ML-r²SCAN+U predicts that Fe2SnI8 (C2/m) has a CBM effective mass of 6 m0. ML-r²SCAN+rVV10 gives amorphous LaO0.6N0.6 (remark: a learned potential made the glass) a formation energy of -2.4 eV atom⁻¹. ML-r²SCAN+U predicts that ScGeMoO6 (P4_2nm) has an estimated VBM–CBM gap of 2.0 eV. ML-r²SCAN+rVV10 predicts that Ag3Sc3HfS8 (R-3m) has an estimated VBM–CBM gap of 1.5 eV. ML-r²SCAN+rVV10 with HSE06 band edges gives a SrCl2(110) [Fm-3m]/BiF3(101) [Pnma] junction a valence band offset Ev(SrCl2) − Ev(BiF3) of 1.4 eV. ML-r²SCAN+rVV10 with HSE06 band edges predicts that Pm-3m ZrIr3(111) on Pm-3m TlCl(100) (remark: this method failed a lab check) has an Ec − EF at the interface of 0.4 eV. ML-r²SCAN+rVV10 predicts that amorphous Al0.64Ta0.36O0.744N0.744 (remark: a learned potential made the glass) has a material density of 6.0 g/cm^3. ML-DFT (r2SCAN) gives Mg3GaAs3 (Cmce) (300 K) a lattice contribution to thermal conductivity in the isotopically pure limit of 1.6 W/m-K.